A fitted model's guesses for possibly hypothetical materials (not simulated directly)

At the ML-r²SCAN and HSE06 level, Cs2 Ir1 O6 Rb1 [Fm-3m] shows an ion-clamped dielectric constant of 4.47.
At the ML-r2SCAN meta-GGA level, Ag1 Cs1 O3 Pb1 [C2/c] shows a high-frequency dielectric constant ε∞ (r2SCAN) of 4.81.
According to ML-HSE06, on the structure from r²SCAN, orthorhombic perovskite YScO3 has an ion-clamped dielectric constant from the HSE06 hybrid functional of 4.06.
At the ML-r²SCAN and r²SCAN+rVV10 level, O6 Sc1 Te1 Y1 [P-31c] shows an ion-clamped dielectric constant of 3.76.
According to ML-r2SCAN meta-GGA, Ag15 As1 Hg1 O16 S3 Te4 [R3] has a high-frequency dielectric constant ε∞ (r2SCAN) of 6.75.
At the ML-r²SCAN+U and HSE06 level, MgNiFeO(AsO4)2 [Pnma] shows an ion-clamped dielectric constant of 3.74.
At the ML-r²SCAN+U and PBEsol+U level, Ba5 Mn5 O13 [P4/m] shows an ion-clamped dielectric constant of 7.04.
At the ML-r²SCAN and HSE06 level, Be2 Ge1 S4 [I-4] shows an ion-clamped dielectric constant of 5.50.
At the ML-r2SCAN meta-GGA level, Gd2 Ni1 O6 Pt1 [P2_1/c] shows a high-frequency dielectric constant ε∞ (r2SCAN) of 6.11.
According to ML-HSE06 hybrid DFT, CHRbN2 [C2/c] has an ion-clamped dielectric constant of 2.51.
At the ML-HSE06 hybrid DFT level, Cu4 O21 P8 Se7 Sr4 [P2_1/m] shows an ion-clamped dielectric constant of 3.34.
At the ML-HSE06 hybrid DFT level, Bi1 O3 V1 [P2_1/c] shows an ion-clamped dielectric constant of 6.47.
According to ML-r2SCAN meta-GGA, RhTaO4 [Cmm2] has a high-frequency dielectric constant ε∞ (r2SCAN) of 7.81.
According to ML-HSE06 hybrid DFT, SrBaO2 [P4/m] has an ion-clamped dielectric constant of 3.42.
According to ML-HSE06 hybrid DFT, Hg2 O4 V1 [Fm-3m] has an ion-clamped dielectric constant of 4.91.
According to ML-r²SCAN and r²SCAN+rVV10, Ac1 K1 Li2 Sb2 [P-3m1] has an ion-clamped dielectric constant of 8.6.
At the ML-r2SCAN meta-GGA level, Cd1 Cs1 Nd1 Te3 [Pmm2] shows a high-frequency dielectric constant ε∞ (r2SCAN) of 6.09.
At the ML-r2SCAN meta-GGA level, CsY3O5 [P212121] shows a high-frequency dielectric constant ε∞ (r2SCAN) of 3.65.
According to ML-HSE06 hybrid DFT, B2 Mg1 O12 Pd1 Si1 Sr3 [P1] has an ion-clamped dielectric constant of 3.89.
According to ML-r2SCAN meta-GGA, Mn2 Na2 O7 Se5 [Cmc2_1] has an ion-clamped dielectric constant of 4.23.
At the ML-r2SCAN meta-GGA level, Bi3 O6 Y1 [I4_122] shows a high-frequency dielectric constant ε∞ (r2SCAN) of 5.29.
According to ML-r²SCANh, KSeTe5 [P21/c] has an ion-clamped dielectric constant of 12.5.
At the ML-HSE06 hybrid DFT level, ScIn3S6 [P1] shows an ion-clamped dielectric constant of 6.92.
At the ML-r2SCAN meta-GGA level, PbAl2O4 [P21] shows an ion-clamped dielectric constant of 3.51.
According to ML-r²SCANh, As1 Bi2 S1 Se1 [C2/m] has an ion-clamped dielectric constant of 15.1.
At the ML-r²SCAN+U+rVV10 and HSE06 level, Mn1 Ni6 O16 S4 [P2_1/c] shows an ion-clamped dielectric constant of 3.39.
At the ML-HSE06 hybrid DFT level, CaMnF6 [R-3] shows an ion-clamped dielectric constant of 2.26.
According to ML-r2SCAN meta-GGA, Ac1 O2 Te1 Y1 [Cmcm] has a high-frequency dielectric constant ε∞ (r2SCAN) of 5.79.
At the ML-HSE06 hybrid DFT level, Ca2PrSbO6 [P21/c] shows an ion-clamped dielectric constant of 3.63.
According to ML-HSE06 hybrid DFT, Cs2 F6 Na1 Nb1 [Fm-3m] has an ion-clamped dielectric constant of 2.30.
According to ML-HSE06 hybrid DFT, GdGe3O7 [P21/m] has an ion-clamped dielectric constant of 3.74.
According to ML-r2SCAN meta-GGA, Ag2 Ba2 F2 Po1 Se1 [P4mm] has an ion-clamped dielectric constant of 5.96.